Rough figures, taken from calculations and perturbed at random.

In this work, the conduction-band offset (top layer minus the bottom layer) for ZrS₃/ZrNCl bilayer at the approximate r2SCAN+rVV10 with HSE06 band edges level is about -0.3 eV.
Based on approximate hybrid DFT (HSE06), the impurity segregation energy (interface minus bulk In₀.₅Ga₀.₅P) for the In₀.₅Al₀.₅P/In₀.₅Ga₀.₅P(001) heterojunction with an interfacial As_P defect (sheet concentration of 1.55×10¹⁴ atoms/cm²) is estimated at -0.03 eV.
For the valence-band offset (bottom layer minus the top layer) for PbI2 on PtSe2 (remark: this method failed a lab check: barrier for holes), the approximate r2SCAN+rVV10 with HSE06 band edges value is 1.21 eV.
The approximate hybrid DFT (HSE06) number for the metastable transition level ε(2−/3−) measured down from the CBM of C on O's site next to La on Zr's site in monoclinic ZrO2 (P21/c) is about 1.35 eV.
At the approximate DFT (r2SCAN) level, the impurity segregation energy (interface minus bulk In₀.₅Ga₀.₅As) for Sn in place of Ga or In at the interface of In0.5Ga0.5As on InP(001) (0.72×10¹⁴ per cm²) is 0.1 eV.
For hafnium in palladium at 900 K, the free energy change per solute atom on segregation from the bulk to grain boundaries at the approximate DFT (r2SCAN) level of theory is -0.01 eV.
According to approximate r2SCAN+rVV10 with HSE06 band edges, the valence-band offset (bottom layer minus the top layer) for MoTe₂/MoSSe bilayer (remark: this method failed a lab check: barrier for holes) equals about -0.2 eV.
The approximate hybrid DFT (HSE06) result for the E_bind (neutral pair from neutral constituents, positive if bound) of In on Ga's site next to a vacancy of O in beta-Ga2O3 (C2/m) is about 0.11 eV.
In the case of Si₀.₅Ge₀.₅ contacted by amorphous Ti₀.₅₀(Si,Ge)0.50 (wide sample 3) with Se in place of Ge at site 8 of plane 5 (neighboring atoms: 1 Ge, 3 Si), the ΔΦ_Bn from approximate r2SCAN (VASP, relaxed) is about -0.61 eV.
Note on Sb substituting for Si in plane 4 (site 6, 4 Si neighbors) at the a-Ti₀.₅₀Si₀.₅₀/Si interface, wide sample 6: segregation energy with respect to a bulk site with approximate r2SCAN (VASP, relaxed) is about -0.38 eV.
With the approximate hybrid DFT (HSE06) functional, the metastable transition level ε(3−/4−) measured from the VBM for interstitial N next to interstitial N in wurtzite AlN (P63mc) (remark: the host may rearrange around N_i–N_i(-4); N_i–N_i(-4) may not be converged) works out to 4.8 eV.
For N on O's site next to Si on Al's site in rhombohedral LaAlO3 (R-3c), we find the approximate DFT (r2SCAN) E_bind ((N_O–Si_Al)× from N_O′ + Si_Al•, positive if bound) to be about 0.4 eV.
The approximate r2SCAN with hybrid band edges prediction for the conduction-band offset ΔE_c (insulator minus the semiconductor) of an a-P₀.₇Si₀.₃O₂.₃₅ gate dielectric on 4H-SiC (remark: a learned potential made the glass; this method failed a lab check: barrier for electrons) is 5.1 eV.
In this work, the E_bind (neutral pair from neutral constituents, positive if bound) for a complex of a substitutional arsenic atom and a substitutional germanium atom in silicon-I at the approximate hybrid DFT (HSE06) level is -0.11 eV.
Here the E(In site, 1st atomic layer of InP) − E(main interface site) for Si_Ga or Si_In at the In₀.₅Ga₀.₅As/InP(001) interface (sheet concentration of 1.43×10¹⁴ atoms/cm²) (remark: another sort of site lies lower) is given by approximate hybrid DFT (HSE06) as -0.01 eV.
